Crystal; Space group; Theory; Result
rhombohedral KErS2(0001) covered by fcc Au(111); -; ML-r2SCAN+rVV10; shortest distance across 3.33 Å
ScCoIr; #74; ML-DFT (r2SCAN); interband ε2 (3 eV) 16.8